Learned estimates of DFT results for known or invented materials.

## Ni (111)/CaF2 (111)
ML-r2SCAN+rVV10 with HSE06 band edges results
electron barrier: 3.8 eV

## Cd (0001)/CaF2 (111)
ML-r2SCAN+rVV10 with HSE06 band edges results
electron barrier: 3.5 eV